Ru2 Sb4 Sr3 [C2/m] was studied in ML-r2SCAN+rVV10, where its Young's modulus equals 63 GPa.